Surrogate-model predictions

hexagonal Ta₂GaC(0001)/trigonal Ge₂Sb₂Te₅(0001) junction
functional: estimated r2SCAN+rVV10
remark: this method failed a lab check: work of separation
W_sep: 2.42 J/m^2